{"compound": "AgAlBaSe2S2", "space_group": "P-1", "method": "ML-r2SCAN+rVV10 and r2SCAN", "highest LO frequency of the IR-active modes [1/cm]": 472}
{"compound": "Sr4CdSn2HgS10", "space_group": "P1", "method": "ML-DFT-r2SCAN", "highest LO frequency of the IR-active modes [1/cm]": 394}
{"compound": "NaBCl4", "space_group": "Pnma", "method": "ML-DFT-r2SCAN", "highest LO frequency of the IR-active modes [1/cm]": 794}
{"compound": "Ca(BF4)2 (calcium tetrafluoroborate)", "space_group": "C2/c", "method": "ML-r2SCAN+rVV10 and r2SCAN", "highest LO frequency of the IR-active modes [1/cm]": 1245}
{"compound": "Ti3Nd2BaO10", "space_group": "Cmcm", "method": "ML-PBEsol+U", "highest LO frequency of the IR-active modes [1/cm]": 856}
{"compound": "Ba15Te7CO10", "space_group": "P4/nmm", "method": "ML-r2SCAN and r2SCAN+rVV10", "highest LO frequency of the IR-active modes [1/cm]": 1017}
{"compound": "Al4Ba5Ge2O7", "space_group": "P-31c", "method": "ML-r2SCAN+rVV10 and r2SCAN", "highest LO frequency of the IR-active modes [1/cm]": 800}
{"compound": "CdBaOTe", "space_group": "P6_3mc", "method": "ML-r2SCAN+rVV10 and r2SCAN", "highest LO frequency of the IR-active modes [1/cm]": 500}